Estimated by a model fitted to DFT

Calculations on substitutional Ge on the C sublattice diffusing with a C vacancy in TaC (rock-salt) with ML-r2SCAN yield a migration enthalpy of 4.19 eV. With surrogate HSE06, we obtain for substitutional Zr on the W site with the Na-on-W substitution as its nearest neighbour in 2H-WSe2 (remark: shallow levels aren't counted) a E(-2/-3) − E_VBM of 1.12 eV. With surrogate HSE06, we obtain for an extra Li atom between lattice sites as a nearest neighbour of the Cl interstitial in diamond-cubic Ge in Fd-3m a binding energy (positive if they attract) (Fermi level at mid-gap) of 0.03 eV. With surrogate HSE06, we obtain for a complex of the N-on-O substitution and substitutional N on the O site at nearest-neighbour separation in HfO2 in Pca21 a binding energy of the +1 complex of 2.31 eV. With estimated HSE06, we obtain for a nearest-neighbor pair of a silicon atom at an interstitial site and interstitial iron in Si-I an association energy for Fe_i(0) + Si_i(-1) → Fe_i–Si_i(-1) of 1.55 eV. With surrogate HSE06, we obtain for a complex of substitutional Cl on the N site and Ga substituting for N at nearest-neighbour separation in sinoite (Si2N2O) a binding energy of the complex formed via Cl_N(+2) + Ga_N(0) → Cl_N–Ga_N(+2) of 0.58 eV. Calculations on the nearest-neighbour configuration of interstitial Li and S occupying one C site in diamond with surrogate HSE06 yield a charge-conserving binding energy for S_C(+1) + Li_i(+1) → S_C–Li_i(+2) of -0.36 eV. With estimated HSE06, we obtain for the nearest-neighbour configuration of substitutional Sc on the Ce site and the N_i defect in ceria (CeO2) in Fm-3m (remark: shallow levels aren't counted) a transition level below conduction band (0/-1) of 1.1 eV.